Estimated by a model fitted to DFT

According to ML-estimated r²SCAN+rVV10, Ta2C (0001) grown on Cu (100) has a work of interfacial separation of 4.42 J/m^2.
According to ML-estimated r²SCAN+rVV10, MnO (100) grown on Ba2HfS4 (001) has a work of interfacial separation of 0.69 J/m^2.
According to ML-estimated r²SCAN+rVV10, Mg3NF3 (100) grown on SiSe2 (010) has a work of interfacial separation of 0.35 J/m^2.
According to ML-estimated r²SCAN+rVV10, TaNi2 (110) grown on Sr2TiO4 (001) (remark: this method failed a lab check: work of separation) has a work of interfacial separation of 1.78 J/m^2.
At the ML-estimated r²SCAN+rVV10 level, Zr (0001) grown on K2Te (110) (remark: this method failed a lab check: work of separation) shows a work of interfacial separation of 0.92 J/m^2.
According to ML-estimated r²SCAN+rVV10, AgCuS (010) grown on LaSF (001) has a work of interfacial separation of 0.67 J/m^2.
At the ML-estimated r²SCAN+rVV10 level, δ-NbN (100) grown on DyNiSb (110) (remark: this method failed a lab check: work of separation) shows a work of interfacial separation of 1.76 J/m^2.
At the ML-estimated r²SCAN+rVV10 level, Cmcm BaZnOS(010) on Pm-3m SrTiO3(100) shows a work of interfacial separation of 0.54 J/m^2.
According to ML-estimated r²SCAN+rVV10, P-6m2 LiPd(10-11) on P42/mnm Ti2N(110) has a work of interfacial separation of 3.04 J/m^2.
According to ML-estimated r²SCAN+rVV10, a Zn (0001)/Ni2B (112) stack (remark: this method has passed no lab check, and failed one on pairs that react) has a work of separation (WoS) of 3.11 J/m^2.
At the ML-estimated r²SCAN+rVV10 level, Fm-3m TbAs(100) on P63/mmc Be(0001) shows a work of interfacial separation of 1.41 J/m^2.
At the ML-estimated r²SCAN+rVV10 level, Ta (100) grown on Cu2HgSiSe4 (010) (remark: this method failed a lab check: work of separation) shows a work of interfacial separation of 2.85 J/m^2.
According to ML-estimated r²SCAN+rVV10, monoclinic Al2O3 (100) grown on Pb2OClF (010) has a work of interfacial separation of 0.34 J/m^2.
According to ML-estimated r²SCAN+rVV10, Fm-3m HfB12(111) on P-62m TaN(10-10) has a work of interfacial separation of 5.15 J/m^2.
At the ML-estimated r²SCAN+rVV10 level, Cmcm SrSn(010) on P63mc PbI2(0001) [4H polytype] (remark: this method failed a lab check: work of separation) shows a work of interfacial separation of 0.37 J/m^2.
According to ML-estimated r²SCAN+rVV10, Ta2C (0001) grown on GaAs (111)A (remark: this method failed a lab check: work of separation) has a work of interfacial separation of 2.81 J/m^2.